Estimates from a network trained on simulations for real and hypothetical materials:

* Y2I3Ge4 (space group Cmce): ML-r2SCAN real part of the dielectric constant at a wavelength of 633 nm 6.6
* Hf4BNS2 (space group P-3m1): ML-r2SCAN real part of the dielectric constant at a wavelength of 633 nm 1.1
* VCrFe6B10 (space group C2/c): ML-r2SCAN real part of the dielectric constant at a wavelength of 633 nm 2.8
* SrAg2Ga6 (space group Immm): ML-r2SCAN real part of the dielectric constant at a wavelength of 633 nm 0.2
* Zr4Zn3 (space group P6/mmm): ML-r2SCAN real part of the dielectric constant at a wavelength of 633 nm -3.6
* Hf6Be3As2N (space group P-31m): ML-r2SCAN real part of the dielectric constant at a wavelength of 633 nm 3.9
* CuAu4Ga4 (space group I4/mmm): ML-r2SCAN real part of the dielectric constant at a wavelength of 633 nm -23.3
* Au7Ge3 (space group P63mc): ML-r2SCAN real part of the dielectric constant at a wavelength of 633 nm -13.4
* W4AlSe2 (space group I4/mcm): ML-r2SCAN real part of the dielectric constant at a wavelength of 633 nm 10.1
* Ga3Si2 (space group Immm): ML-r2SCAN real part of the dielectric constant at a wavelength of 633 nm -16.9
* LaIrCuGa5 (space group Imm2): ML-r2SCAN real part of the dielectric constant at a wavelength of 633 nm -3.1
* NdScGe (space group I4/mmm): ML-r2SCAN real part of the dielectric constant at a wavelength of 633 nm 5.3
* BaPd2Sn2 (space group C2/c): ML-r2SCAN real part of the dielectric constant at a wavelength of 633 nm -3.7
* La3YZrV3Pd16 (space group F-43m): ML-r2SCAN real part of the dielectric constant at a wavelength of 633 nm 0.9
* Y3MgO (space group Cmmm): ML-r2SCAN+rVV10 real part of the dielectric constant at a wavelength of 633 nm -0.9
* CaYCo4In2 (space group Pmm2): ML-r2SCAN real part of the dielectric constant at a wavelength of 633 nm -2.8
* Ni5Pt4 (space group I4/mmm): ML-r2SCAN real part of the dielectric constant at a wavelength of 633 nm -17.3
* Sm2MgRh2 (space group Immm): ML-r2SCAN real part of the dielectric constant at a wavelength of 633 nm 1.4
* SrRh3B2 (space group P6/mmm): ML-r2SCAN real part of the dielectric constant at a wavelength of 633 nm 1.6
* Ba2RhPdIn4 (space group Amm2): ML-r2SCAN real part of the dielectric constant at a wavelength of 633 nm -2.2
* Zr9CdCu2Si8Pd2 (space group I4/mmm): ML-r2SCAN real part of the dielectric constant at a wavelength of 633 nm 4.4
* MgY2NiB (space group Immm): ML-r2SCAN real part of the dielectric constant at a wavelength of 633 nm -2.9
* Y4RhAu2 (space group R-3m): ML-r2SCAN real part of the dielectric constant at a wavelength of 633 nm -4.7
* Ba2Mg4Zn3Ga (space group P-4m2): ML-r2SCAN real part of the dielectric constant at a wavelength of 633 nm -9.9
* Ca6LaYb3Y2Pt9 (space group Pm): ML-r2SCAN real part of the dielectric constant at a wavelength of 633 nm -4.7
* Ta4VPt3Rh7 (space group I4/mmm): ML-r2SCAN real part of the dielectric constant at a wavelength of 633 nm 10.4
* Sr3MgCo (space group C2/m): ML-r2SCAN real part of the dielectric constant at a wavelength of 633 nm -6.0
* ScNi3P2 (space group C2/m): ML-r2SCAN real part of the dielectric constant at a wavelength of 633 nm 2.1
* CePtCr2 (space group Cmcm): ML-r2SCAN real part of the dielectric constant at a wavelength of 633 nm 2.1
* LaPd2Si2 (space group C2/m): ML-r2SCAN real part of the dielectric constant at a wavelength of 633 nm -1.1
* Ta5Ru (space group P4/mmm): ML-r2SCAN real part of the dielectric constant at a wavelength of 633 nm -2.5
* Ca2CeSn2Pd3 (space group R-3m): ML-r2SCAN real part of the dielectric constant at a wavelength of 633 nm -3.0